tetragonal RhMn₂Al₃ (P4/mmm); ML-r2SCAN; transverse elastic wave velocity v_t: 3.7 km s⁻¹
Cs4SrCo2GeO12 (Ama2); ML-r²SCAN+U; transverse elastic wave velocity v_t: 1.8 km s⁻¹
triclinic RuTi₃Ca₆O₁₈ (P1); ML-r2SCAN; transverse elastic wave velocity v_t: 3.8 km s⁻¹
cubic NbSc₆O₈ (Fm3̄m); ML-r2SCAN; transverse elastic wave velocity v_t: 4.8 km s⁻¹
orthorhombic BiCoFeSb (Immm); ML-r2SCAN; transverse elastic wave velocity v_t: 1.9 km s⁻¹
orthorhombic GaBMoPIr₂ (Pmm2); ML-r2SCAN; transverse elastic wave velocity v_t: 3.0 km s⁻¹
monoclinic Sn₂PtSr (P2₁/m); ML-r2SCAN; transverse elastic wave velocity v_t: 1.8 km s⁻¹
hexagonal Ba₂Pt₆SiRh (P6̄m2); ML-r2SCAN; transverse elastic wave velocity v_t: 1.8 km s⁻¹
rhombohedral Ge₃Pb₂Si₂ (R3̄m); ML-r2SCAN; transverse elastic wave velocity v_t: 2.1 km s⁻¹
tetragonal Li₅Sc₄Zr (P4/mmm); ML-r2SCAN; transverse elastic wave velocity v_t: 3.1 km s⁻¹
orthorhombic Mg₁₀Ru₂Er (Cmcm); ML-r2SCAN; transverse elastic wave velocity v_t: 2.9 km s⁻¹
cubic ZnAgCoSn (F4̄3m); ML-r2SCAN; transverse elastic wave velocity v_t: 1.8 km s⁻¹